Surrogate-model predictions

[ML-r2SCAN+rVV10] CaBr2(110) on top of BaSnF6(11-20): work of separation = 0.4 J/m²
[ML-r2SCAN+rVV10] NbSe3(001) on top of Al(100): work of separation = 0.9 J/m²
[ML-r2SCAN+rVV10] P4/mmm TiAlN2(001) [rock salt (100)] on P6/mmm YB2(10-10): work of separation = 3.4 J/m²
[ML-r2SCAN+rVV10] CoSi2(110) on top of Cs(110): work of separation = 1.2 J/m²